Machine-learning estimates, not calculations

SiC [P63mc], Ca on Si moving with a neighbouring V_Si carrying total charge +2, 4H | surrogate HSE06 | diffusion barrier 5.32 eV